Neural-network predictions (not calculations)

Q: What does ML-r2SCAN with HSE06 band edges give for Fe substituting for P in monoclinic Ag2P3 (space group C2/m) (Δμ at the growth limit of lowest defect ΔH_f) (remark: further charges may be stable)?
A: The E_f(q = 0, E_F = E_VBM) is 2.00 eV.

Q: What does ML-r2SCAN with HSE06 band edges give for W substituting for vanadium in triclinic Ag2VO2(AsO4) (space group P-1) (Δμ at the growth limit of lowest defect ΔH_f) (remark: further charges may be stable)?
A: The E_f(q = 0, E_F = E_VBM) is 1.41 eV.

Task: estimate the ML-r2SCAN with HSE06 band edges result for Cr substituting for Mg in triclinic KMg4InGe3As3P5 (space group P-1) (Δμ at the growth limit of lowest defect ΔH_f) (remark: further charges may be stable).
Answer: E_f(q = 0, E_F = E_VBM) 1.09 eV

Task: estimate the ML-r2SCAN with HSE06 band edges result for Al substituting for Si in monoclinic Zn2Si2SbAs3 (space group C2) (Δμ at the growth limit of lowest defect ΔH_f) (remark: further charges may be stable).
Answer: E_f(q = 0, E_F = E_VBM) 0.61 eV

Q: What does ML-r2SCAN with HSE06 band edges give for an interstitial H atom in monoclinic La5ScN6 (space group C2/m) (Δμ at the growth limit of lowest defect ΔH_f) (remark: further charges may be stable)?
A: The E_f(q = 0, E_F = E_VBM) is 0.35 eV.

Q: What does ML-r2SCAN+rVV10 with HSE06 band edges give for N substituting for Te in monoclinic AgZnGaTe3 (space group Cm) (Δμ at the growth limit of lowest defect ΔH_f) (remark: further charges may be stable)?
A: The E_f(q = 0, E_F = E_VBM) is 2.65 eV.

Task: estimate the ML-r2SCAN with HSE06 band edges result for Cr substituting for Er in tetragonal ErBi2O4Cl (space group P4/mmm) (Δμ at the growth limit of lowest defect ΔH_f) (remark: further charges may be stable).
Answer: E_f(q = 0, E_F = E_VBM) 1.65 eV

Task: estimate the ML-r2SCAN with HSE06 band edges result for O substituting for F in tetragonal NdSeF (space group P4/nmm) (Δμ at the growth limit of lowest defect ΔH_f) (remark: further charges may be stable).
Answer: E_f(q = 0, E_F = E_VBM) 0.84 eV

Task: estimate the ML-r2SCAN+rVV10 with HSE06 band edges result for La on Ca's site in CaMg2As2 (space group P-3m1) (in the growth that favours it most) (remark: further charges may be stable).
Answer: E_f(q = 0, E_F = E_VBM) 0.55 eV

Task: estimate the ML-r2SCAN with HSE06 band edges result for Hf substituting for Al in tetragonal Ga3AlP4 (space group I-42m) (Δμ at the growth limit of lowest defect ΔH_f) (remark: further charges may be stable).
Answer: E_f(q = 0, E_F = E_VBM) 2.57 eV

Task: estimate the ML-r2SCAN with HSE06 band edges result for a Mo vacancy defect in monoclinic Cd2CaMoO6 (space group P21/c) (Δμ at the growth limit of lowest defect ΔH_f) (remark: further charges may be stable).
Answer: E_f(q = 0, E_F = E_VBM) 7.38 eV

Q: What does ML-r2SCAN with HSE06 band edges give for Mg substituting for Sc in orthorhombic Sc3AgSI6F2 (space group Cmcm) (Δμ at the growth limit of lowest defect ΔH_f) (remark: further charges may be stable)?
A: The E_f(q = 0, E_F = E_VBM) is 1.31 eV.

Q: What does ML-r2SCAN with HSE06 band edges give for a S vacancy defect in monoclinic NdAgS2 (space group P21/c) (Δμ at the growth limit of lowest defect ΔH_f) (remark: further charges may be stable)?
A: The E_f(q = 0, E_F = E_VBM) is 2.40 eV.

Task: estimate the ML-r2SCAN with HSE06 band edges result for Zn on Cu's site in Cu2HgSiS4 (space group Pmn21) (in the growth that favours it most) (remark: further charges may be stable).
Answer: E_f(q = 0, E_F = E_VBM) 1.27 eV

Q: What does ML-r2SCAN+rVV10 with HSE06 band edges give for Sn on the Se site in orthorhombic SnSe (space group Pnma) (Δμ at the growth limit of lowest defect ΔH_f) (remark: further charges may be stable)?
A: The E_f(q = 0, E_F = E_VBM) is 1.59 eV.

Task: estimate the ML-r2SCAN with HSE06 band edges result for a native O interstitial in orthorhombic Mg2SnO4 (space group Imma) (Δμ at the growth limit of lowest defect ΔH_f) (remark: further charges may be stable).
Answer: E_f(q = 0, E_F = E_VBM) 2.82 eV